| crystal | theory | remark | W_sep [J m-2] |
|---|---|---|---|
| rhenium diboride-structured rhenium diboride (11−20) with a zinc (0001) overlayer | ML-r²SCAN+rVV10 | this method failed a lab check | 2.87 |
| Os(0001) on LiYF4(112) (scheelite structure) | ML-r²SCAN+rVV10 | this method failed a lab check | 0.59 |
| silica (101) (α-cristobalite type) with a zinc (0001) overlayer | ML-r²SCAN+rVV10 | this method failed a lab check | 0.25 |
| FeB-structured titanium monosilicide (210) with a copper (001) overlayer | ML-r²SCAN+rVV10 | this method failed a lab check | 3.04 |
| Ir(001) on Ti-ended Ti3SiC2(0001) (312 MAX structure) | ML-r²SCAN+rVV10 | this method failed a lab check | 6.54 |
| tugarinovite-structured molybdenum dioxide (100) with a potassium (110) overlayer | ML-r²SCAN+rVV10 | this method failed a lab check | 1.16 |
| Ta-terminated tantalum nitride (10−11) (tungsten carbide type) with a palladium (001) overlayer | ML-r²SCAN+rVV10 | this method failed a lab check | 5.10 |
| Ir(111) on V2C(111) (ζ-Fe2N structure) | ML-r²SCAN+rVV10 | this method failed a lab check | 4.52 |
| FeB-structured zirconium monosilicide (111) with a molybdenum (110) overlayer | ML-r²SCAN+rVV10 | this method failed a lab check | 4.05 |
| Al3Sc(111) on Mo-ended MoC(0001) (tungsten carbide structure) | ML-r²SCAN+rVV10 | this method failed a lab check | 3.83 |
| Tl(0001) on LaScO3(001) (orthorhombic perovskite structure) | ML-r²SCAN+rVV10 | this method failed a lab check | 0.58 |
| titanium dioxide (100) (rutile type) with a copper (111) overlayer | ML-r²SCAN+rVV10 | this method failed a lab check | 0.72 |
| N-terminated ε-Fe2N-structured ditantalum nitride (11−21) with a zinc (0001) overlayer | ML-r²SCAN+rVV10 | this method failed a lab check | 1.30 |
| anti-anatase-structured dimolybdenum nitride (001) with a sodium (110) overlayer | ML-r²SCAN+rVV10 | this method failed a lab check | 1.20 |
| α-MoB-structured molybdenum monoboride (110) with a ruthenium (0001) overlayer | ML-r²SCAN+rVV10 | this method failed a lab check | 4.65 |
| B-terminated aluminium diboride-structured niobium diboride (0001) with a chromium (110) overlayer | ML-r²SCAN+rVV10 | this method failed a lab check | 5.00 |
| andalusite-structured Al2SiO5 (101) with a CuZn (110) overlayer | ML-r²SCAN+rVV10 | this method failed a lab check | 0.63 |
| Mg(0001) on ZnF2(100) (rutile structure) | ML-r²SCAN+rVV10 | this method failed a lab check | 1.50 |
| tungsten carbide-structured molybdenum monocarbide (10−11) with a lead (111) overlayer | ML-r²SCAN+rVV10 | this method failed a lab check | 1.82 |
| MnP-structured palladium monosilicide (111) with an AgMg (110) overlayer | ML-r²SCAN+rVV10 | this method failed a lab check | 2.18 |
| Si-terminated A15-structured trivanadium silicide (111) with an iron (110) overlayer | ML-r²SCAN+rVV10 | this method failed a lab check | 4.17 |
| rock salt-structured titanium nitride (001) with a CuZn (110) overlayer | ML-r²SCAN+rVV10 | this method failed a lab check | 1.63 |
| Ta-terminated 211 MAX-structured Ta2AlC (0001) with a rhodium (111) overlayer | ML-r²SCAN+rVV10 | this method failed a lab check | 6.32 |
| thortveitite-structured yttrium disilicate (111) with an aluminum (001) overlayer | ML-r²SCAN+rVV10 | this method failed a lab check | 0.84 |